Task: estimate the ML-r²SCAN result for orthorhombic Zn3CuTa12O32 in P222, orthorhombic.
Answer: electronic permittivity by r2SCAN 6.0

Task: estimate the ML-r2SCAN+U and HSE06 result for Gd2NiCoO6 in R-3.
Answer: electronic permittivity 7.4

Task: estimate the ML-HSE06, on the structure from r2SCAN+rVV10 result for SnGeTe2 in Cm.
Answer: electronic permittivity in HSE06 32

Task: estimate the ML-HSE result for triclinic Sr2Fe2Co2SiO8 in P1, triclinic.
Answer: electronic permittivity 3.8

Task: estimate the ML-r²SCAN result for tetragonal Mn2SnPb3O8 in P4_2/mbc, tetragonal.
Answer: electronic permittivity by r2SCAN 5.5

Task: estimate the ML-HSE result for Ta2Co2GaSb in I-42d.
Answer: electronic permittivity 18

Task: estimate the ML-r²SCAN result for orthorhombic Ca4SnBi4 in P2_12_12_1, orthorhombic.
Answer: electronic permittivity 16

Task: estimate the ML-r²SCAN result for triclinic BBi3Sb2Te2 in P1, triclinic.
Answer: electronic permittivity by r2SCAN 23

Task: estimate the ML-HSE result for trigonal Cu2AlCrO4 in P-3m1, trigonal.
Answer: electronic permittivity 5.1

Q: What does ML-HSE give for TaVO3F4 in P3m1?
A: The electronic permittivity is 3.0.

Task: estimate the ML-r²SCAN result for monoclinic ordered BSe0.9375Te0.0625 in Cm, monoclinic.
Answer: electronic permittivity by r2SCAN 6.9

Q: What does ML-r²SCAN give for cubic ordered Tm2Se1.5S1.5 in I2_13, cubic?
A: The electronic permittivity by r2SCAN is 6.5.

Task: estimate the ML-r²SCAN result for rhombohedral Ca8B3H2Br3N8 in R-3m, rhombohedral.
Answer: electronic permittivity by r2SCAN 3.5

Q: What does ML-r2SCAN and r2SCAN+rVV10 give for trigonal Tl3Sb2Cl9 in P-3m1, trigonal?
A: The electronic permittivity is 4.4.

Task: estimate the ML-r²SCAN result for tetragonal AgInGeTe4 in I-4, tetragonal.
Answer: electronic permittivity by r2SCAN 11

Task: estimate the ML-PBEsol+U result for orthorhombic K2LiBi2PdF9 in Pnma, orthorhombic.
Answer: electronic permittivity 3.1